Estimated by a model fitted to DFT

I41/amd YSi2(101) on Cc Cu2SiS3(010) was studied in estimated r2SCAN+rVV10 (remark: this method failed a lab check: work of separation), where its work of separation equals 1.19 J/m².
Within estimated r2SCAN+rVV10, the I$\bar{4}$ Ni$_{3}$P (101)/P6$_{3}$/mmc Zr$_{2}$InN (0001) interface is found to have a work of separation of 4.66 J/m².
the P4$_{2}$/mnm CrO$_{2}$ (100)/R$\bar{3}$c Ni$_{3}$C (01$\bar{1}$2) interface was studied in estimated r2SCAN+rVV10, where its work of separation equals 2.46 J/m².
Within estimated r2SCAN+rVV10, the Pnma TiB (101)/Fm$\bar{3}$m Th (111) interface is found to have a work of separation of 3.17 J/m².